Machine-learning estimates, not calculations

{"formula": "hexagonal TaB2 (0001) on top of cubic CdS (111)A", "xc": "estimated r2SCAN+rVV10", "remark": "this method failed a lab check: work of separation", "work of separation [J/m²]": 2.44}
{"formula": "cubic SrTe (100) on top of cubic antiperovskite Ca3PN (100)", "xc": "estimated r2SCAN+rVV10", "work of separation [J/m²]": 0.85}
{"formula": "tetragonal Nb5Se4 (100) on top of fcc Al (111)", "xc": "estimated r2SCAN+rVV10", "work of separation [J/m²]": 0.61}
{"formula": "tetragonal Bi2O2Se (101) on top of tetragonal SnO (001)", "xc": "estimated r2SCAN+rVV10", "work of separation [J/m²]": 0.33}
{"formula": "I41/amd YSi2(001) on I-43d Y2C3(110)", "xc": "estimated r2SCAN+rVV10", "work of separation [J/m²]": 2.05}
{"formula": "R-3m RbDyO2(10-14) on C2/c Ba2ZnO3(001)", "xc": "estimated r2SCAN+rVV10", "work of separation [J/m²]": 0.84}
{"formula": "rhombohedral Sb (0001) on top of oP10-CrB4 (101)", "xc": "estimated r2SCAN+rVV10", "work of separation [J/m²]": 1.25}
{"formula": "CsCl-type YbPd (111) on top of cubic Nb3Pt (111)", "xc": "estimated r2SCAN+rVV10", "work of separation [J/m²]": 3.33}
{"formula": "4H SiC (0001)A on top of cubic SnF3 (111)", "xc": "estimated r2SCAN+rVV10", "work of separation [J/m²]": 2.58}
{"formula": "tetragonal TiAl (001) on top of L12 ThRh3 (111)", "xc": "estimated r2SCAN+rVV10", "work of separation [J/m²]": 4.53}
{"formula": "tetragonal MoSi2 (001) on top of cubic SrTe (100)", "xc": "estimated r2SCAN+rVV10", "remark": "this method failed a lab check: work of separation", "work of separation [J/m²]": 0.72}
{"formula": "tetragonal Nb5Te4 (100) on top of cubic Lu2Ti2O7 (110)", "xc": "estimated r2SCAN+rVV10", "remark": "this method failed a lab check: work of separation", "work of separation [J/m²]": 0.89}